A fitted model's guesses (not calculations).

1. N₁₂Np₅ScU₅Y (I4mm, No. 107), (001) facet: ML-RPBE adsorption energy of N by RPBE -0.66 eV
2. Al₂Ni₁₃Te₅ (I4/m, No. 87), (001) facet: ML-RPBE adsorption energy of H by RPBE -0.12 eV